Values estimated by a neural network for known or invented materials (not first-principles results)

Crystal; Method; Electron barrier [eV]
Cu (001)–brookite-structured TiO2 (110) interface; ML-r2SCAN+rVV10 with HSE06 band edges; 0.39